Surrogate-model predictions

At the ML-estimated HSE06 level, Zn substituting for Y beside C on the Y site in cubic Y2O3 [Ia-3] shows a binding energy (positive if they attract) (C_Y(+2) + Zn_Y(+1) → C_Y–Zn_Y(+3)) of 1.02 eV. According to ML-HSE06, a complex of N on the O sublattice and substitutional Ba on the Zr site at nearest-neighbour separation in ZrSiO4 [I41/amd] (remark: shallow levels aren't counted) has a E(+1/-1) − E_VBM of 2.13 eV. According to ML-HSE06, F on the O site next to a Fe_i interstitial in monoclinic HfO2 [P21/c] (remark: shallow levels aren't counted) has a distance of the +2/+1 level below the conduction band of 2.41 eV. At the surrogate HSE06 level, a nearest-neighbor pair of phosphorus at an oxygen site and arsenic replacing a hafnium atom in hafnon, HfSiO4 shows a reaction energy gain for As_Hf(-1) + P_O(-1) → As_Hf–P_O(-2) of 1.05 eV.